Estimated by a model fitted to DFT

Compound	Symmetry	Case	Method	Result
m-HfO2	-	vacancy–hafnium defect pair (V_Hf–Hf_O)	estimated HSE06 hybrid DFT	binding energy for Hf_O^• + V_Hf′′′′ ⇌ (Hf_O–V_Hf)′′′ (positive if bound) 3.75 eV
HfSiO4	I41/amd	Nb on Hf's site next to a vacancy of O	surrogate HSE06 hybrid DFT	binding energy for Nb_Hf^• + V_O^•• ⇌ (Nb_Hf–V_O)^••• (positive if bound) -0.52 eV
GaN	-	tantalum–iron defect pair (Ta_Ga–Fe_Ga)	ML-HSE06 hybrid DFT	binding energy for neutral defects (positive if bound) 1.15 eV
3C-SiC	F-43m, No. 216	germanium–boron defect pair (Ge_Si–B_Si)	estimated HSE06 hybrid DFT	binding energy for E_F at the CBM (positive if bound) 0 eV
bixbyite In2O3	Ia-3	Se on O's site next to interstitial O	ML-HSE06 hybrid DFT	binding energy for Se_O^× + O_i′′ ⇌ (Se_O–O_i)′′ (positive if bound) 0.41 eV
diamond-cubic Ge	Fd-3m	Sb on Ge's site next to interstitial Cl	ML-predicted HSE06 hybrid DFT	binding energy for Sb_Ge^• + Cl_i^× ⇌ (Sb_Ge–Cl_i)^• (positive if bound) 0 eV
GaP	-	sodium–zirconium defect pair (Na_i–Zr_Ga)	ML-HSE06 hybrid DFT	binding energy for E_F at the VBM (positive if bound) -0.21 eV
CaF2	Fm-3m	Zn on Ca's site next to interstitial H	ML-estimated HSE06 hybrid DFT	binding energy for neutral defects (positive if bound) 0.56 eV
ZnO	-	copper–sodium defect pair (Cu_i–Na_Zn)	ML-estimated HSE06 hybrid DFT	binding energy for Na_Zn′ + Cu_i^• ⇌ (Na_Zn–Cu_i)^× (positive if bound) 0.87 eV
InP	-	nickel–nitrogen defect pair (Ni_i–N_P)	surrogate HSE06 hybrid DFT	binding energy for N_P^× + Ni_i^•• ⇌ (N_P–Ni_i)^•• (positive if bound) 0.08 eV
2H-MoS2	P63/mmc	Al on Mo's site next to Mg on Mo's site	surrogate HSE06 hybrid DFT	binding energy for Al_Mo′ + Mg_Mo′ ⇌ (Al_Mo–Mg_Mo)′′ (positive if bound) 0.58 eV
β-Ga2O3	C2/m, No. 12	gallium–arsenic defect pair (Ga_i–As_O)	surrogate HSE06 hybrid DFT	binding energy for As_O′ + Ga_i^••• ⇌ (As_O–Ga_i)^•• (positive if bound) 2.02 eV